Estimates, from a fitted model

A: PH6S4N has an ML-estimated α_L of 27 ppm/°C.